Estimates, from a fitted model

For each compound: ML-estimated lattice constant c [nm]; ML-estimated bulk modulus [GPa]; ML-estimated temperature of fusion [kelvin]; ML-estimated volume per atom [Å³]; ML-estimated Debye temperature [K]
Zn0.7Mn0.3In2Se4 (space group I-42m): 1.372 39.0 1300 27.0 200
CsRb2DyAs2Se8 (space group P-3m1): 1.002 16.8 910 32.7 150
VSbSe4 (space group P42/mnm): 0.918 34.9 940 23.9 180
MgPd2Au (space group P-6m2): 0.552 141 1500 15.55 260
TmNi2Ge2 (space group I4/mmm): 0.981 126 1600 15.67 310
Ba0.15K0.85Fe2As2 (space group I4/mmm): 1.482 45.4 1300 20.7 250
Ca0.1Sr0.9Pd3P (space group I41md): 0.714 107 1400 17.90 230
Rb(MnN)2 (space group I4/mmm): 1.213 56 1300 16.08 320
Sr2Cs3C6N6O6F (space group P63/m): 1.164 32.5 890 16.28 250
CaH6Fe4AuN3 (space group R-3c): 1.125 80 970 9.92 360
As0.98EuFe2P1.02 (space group I4/mmm): 1.143 53 1500 17.13 290
K2H4Ni (space group P42/mnm): 0.964 16.0 690 16.63 270
Ni2MnWO6 (space group R-3): 1.278 169 1700 10.66 440
NdGeHf (space group P4/nmm): 0.906 80 2100 23.7 250
KSn2F5 (space group P42/nbc): 0.966 20.3 640 18.58 220
Tb3Fe0.1Ga1.6S6.8Se0.2 (space group P63): 0.716 72 1500 21.7 290
SrFe1.9Co0.1P2 (space group I4/mmm): 1.201 80 1600 16.75 400
DySbPt (space group P-6m2): 0.618 116 2000 23.0 250
YCuSb2 (space group P4/nmm): 0.910 75 1400 22.5 220
Ru0.88Au0.12 (space group P63/mmc): 0.518 286 2200 14.01 460
GaBiSeCl4 (space group I-4): 1.216 18.1 610 28.9 150
Re0.4Ni0.6 (space group P63/mmc): 0.802 271 1900 12.31 420
EuFe2As1.8P0.2 (space group I4/mmm): 1.180 46.9 1400 18.22 250
BaPdBi (space group P63/mmc): 0.783 49.4 1200 30.5 160
Li0.95O0.05IrF6 (space group R-3): 1.367 18.7 540 12.67 240
AgSmS2 (space group R-3m): 1.154 64 1500 22.4 230
Rb2Ge3OF12 (space group R-3m): 1.239 28.2 710 15.05 250
Mn0.38Pb0.4085Ge0.0215Bi2.19Te4 (space group R-3m): 4.305 35.9 880 32.6 160
Pr0.03Nd0.97CrGe3 (space group P63/mmc): 0.576 86 1300 18.49 270
CsPb2Cl0.7Br4.3 (space group I4/mcm): 1.438 13.8 730 33.5 110
Eu5HO12Sb3 (space group P63/m): 0.702 86 1500 14.98 300
Nd2Mg3Cu9P7 (space group P-6): 0.3966 98 1400 15.57 350